Estimates for ideal, clean interfaces

We ran ML-r2SCAN+rVV10 on orthorhombic WP₂(111) deposited on cubic GaN(110) (remark: this method failed a lab check: work of separation) and found that its W_sep is 2 J/m^2.

When monoclinic MnPS₃(001) deposited on 6H SiC(0001)A is calculated with ML-r2SCAN+rVV10, the W_sep is 1.3 J/m^2.

We ran ML-r2SCAN+rVV10 on tetragonal MnPt(001) deposited on orthorhombic PdS₂(001) (remark: this method failed a lab check: work of separation) and found that its W_sep is 2.2 J/m^2.

When cubic PdSb₂(110) deposited on orthorhombic GdAlO₃(100) is calculated with ML-r2SCAN+rVV10 (remark: this method failed a lab check: work of separation), the W_sep is 0.9 J/m^2.

We ran ML-r2SCAN+rVV10 on rhombohedral Ge₄As₂Te₇(0001) deposited on trigonal CaZn₂P₂(0001) and found that its W_sep is 0.5 J/m^2.

When Al₃Sc(111)/ζ-Fe2N-structured V₂C(110) is calculated with ML-r2SCAN+rVV10 (remark: this method has passed no lab check, and failed one on pairs that react), the W_sep is 3.3 J/m^2.

When tetragonal Pa(110) deposited on cubic ScS(100) is calculated with ML-r2SCAN+rVV10, the W_sep is 1.9 J/m^2.

We ran ML-r2SCAN+rVV10 on orthorhombic TaNi₃(100) deposited on cubic Ta(110) and found that its W_sep is 5.2 J/m^2.

When Pnma SrRuO3(100) on P-62m TaN(10-10) is calculated with ML-r2SCAN+rVV10, the W_sep is 3.1 J/m^2.

We ran ML-r2SCAN+rVV10 on rhombohedral Ga₂O₃(0001) deposited on tetragonal CuBS₂(103) and found that its W_sep is 0.8 J/m^2.

We ran ML-r2SCAN+rVV10 on cubic LiZn(111) deposited on tetragonal ZrS(001) and found that its W_sep is 0.8 J/m^2.

When cubic K₂Te(110) deposited on cubic Li₃Sb(110) is calculated with ML-r2SCAN+rVV10, the W_sep is 0.5 J/m^2.

When cubic LuMg(110) deposited on rhombohedral GaGeTe(0001) is calculated with ML-r2SCAN+rVV10 (remark: this method failed a lab check: work of separation), the W_sep is 1 J/m^2.

We ran ML-r2SCAN+rVV10 on cubic Ir(111) deposited on monoclinic TaSb₂(101̄) and found that its W_sep is 2.7 J/m^2.

We ran ML-r2SCAN+rVV10 on cubic GaP(111)A deposited on rhombohedral Bi₂Te₂S(0001) and found that its W_sep is 0.3 J/m^2.

We ran ML-r2SCAN+rVV10 on trigonal Sc₂C(101̄0) deposited on cubic SrPd₂(100) and found that its W_sep is 2.9 J/m^2.

When orthorhombic ZrSi(001) deposited on hexagonal Pm(0001) is calculated with ML-r2SCAN+rVV10, the W_sep is 2.5 J/m^2.

We ran ML-r2SCAN+rVV10 on tetragonal TiGa₃(001) deposited on cubic HfB₁₂(100) and found that its W_sep is 3.9 J/m^2.

When monoclinic ZnSiO₃(100) deposited on orthorhombic GdGaO₃(110) is calculated with ML-r2SCAN+rVV10, the W_sep is 2 J/m^2.

We ran ML-r2SCAN+rVV10 on hexagonal CrSi₂(101̄0) deposited on cubic ScPtSb(110) and found that its W_sep is 3 J/m^2.

We ran ML-r2SCAN+rVV10 on hexagonal NbB₂(101̄1) deposited on tetragonal NbRu(101) and found that its W_sep is 4.3 J/m^2.

We ran ML-r2SCAN+rVV10 on orthorhombic YGe₃(001) deposited on hexagonal MoC(101̄0) and found that its W_sep is 2.8 J/m^2.

We ran ML-r2SCAN+rVV10 on Al(001)/Sn-terminated orthorhombic perovskite-structured SrSnO₃(010) (remark: this method failed a lab check: a work of adhesion's change between two substrates) and found that its W_sep is 2.3 J/m^2.

We ran ML-r2SCAN+rVV10 on I-42d CuGaS2(101) on Pn-3m Cu2O(110) and found that its W_sep is 1.2 J/m^2.